compound  space group  method  result
NaSr5GeSe5  Pm  ML-HSE  estimated band-gap energy 1.82 eV
SnPb5Se4S2  I-4m2  ML-r2SCAN+rVV10  average lattice thermal conductivity κ_L at room temperature without isotope scattering (Boltzmann transport equation, r2SCAN) 0.90 W/m-K